Surrogate-model predictions

D019 Ti3Al(0001)/orthorhombic AuSn4(001) by ML-estimated r2SCAN+rVV10 -> work of separation 2.68 J/m²
film of Be(0001) on Al-terminated Ti3AlC2(0001) (312 MAX structure) by ML-estimated r2SCAN+rVV10 (remark: this method has passed no lab check, and failed one on pairs that react) -> work of separation 2.59 J/m²
hexagonal WN(0001)/cubic BaNbO3(100) by ML-estimated r2SCAN+rVV10 -> work of separation 3.27 J/m²
ζ-Fe2N-type W2C(010)/triclinic Ca2V2O7(100) by ML-estimated r2SCAN+rVV10 (remark: this method failed a lab check: work of separation) -> work of separation 2.91 J/m²
hexagonal Be(0001)/trigonal Te(10-10) by ML-estimated r2SCAN+rVV10 (remark: this method failed a lab check: work of separation) -> work of separation 0.65 J/m²
film of Pt(111) on YAlO3(010) (orthorhombic perovskite structure) by ML-estimated r2SCAN+rVV10 (remark: this method failed a lab check: a work of adhesion's change between two substrates) -> work of separation 1.98 J/m²
TaN(10-11) (P-62m)/orthorhombic SrGd2O4(001) by ML-estimated r2SCAN+rVV10 (remark: this method failed a lab check: work of separation) -> work of separation 2.11 J/m²
tetragonal TiAl3(001)/full-Heusler Co2MnAl(100) by ML-estimated r2SCAN+rVV10 -> work of separation 5.07 J/m²
tetragonal Ti5Se4(110)/D0a Cu3Al(100) by ML-estimated r2SCAN+rVV10 -> work of separation 1.43 J/m²
rhombohedral Zr3O(0001)/tetragonal MoO2(100) by ML-estimated r2SCAN+rVV10 -> work of separation 4.11 J/m²
trigonal TiSe2(0001)/MgCu2-type YPt2(111) by ML-estimated r2SCAN+rVV10 -> work of separation 1.85 J/m²
Pmn21 Cu2ZnSiS4(010) on R-3m CaCN2(11-20) by ML-estimated r2SCAN+rVV10 -> work of separation 0.5 J/m²
orthorhombic TiGe2(010)/orthorhombic SrSn(010) by ML-estimated r2SCAN+rVV10 -> work of separation 0.99 J/m²
R-3m RbTbSe2(0001) on P63/mmc SrCuAs(11-20) by ML-estimated r2SCAN+rVV10 -> work of separation 0.47 J/m²
cubic LaZn(110)/TaN(11-20) (P-6m2) by ML-estimated r2SCAN+rVV10 -> work of separation 3.61 J/m²
B2 TbZn(110)/tetragonal ZrH2(101) by ML-estimated r2SCAN+rVV10 -> work of separation 2.05 J/m²